Estimates, from a fitted model

Columns: ML-estimated band gap [eV]; ML-estimated Young modulus [GPa]
Aem2 HoVS2O8 | 2.7 87
Pb0.93Mn0.07TiO3 | 3.4 113
InCrSe3 | 0.9 55
Ni0.93Zn0.07O | 3.9 224
KCuSiSe4 | 1.4 27.5
ZnSb2CrO7 | 2.6 227
Ba3Sr2Hg3Ge3Te14 | 0.9 32.7
TlFe5Te2Se4 | 0.60 42.5
Al0.72In0.28Sb | 1.4 69
CaHf0.6Ti0.4O3 | 3.8 245
DyCa4Bi3O10 | 3.4 90
CsNdSe2 | 2.9 53
In1.99Cu0.02Se2.98 | 1.6 36.6
BaLi2SiSe4 | 3.2 46.7
Cu2ZnSn0.83Ge0.17S4 | 1.6 80
Cu2AgGe3SbS7 | 1.7 60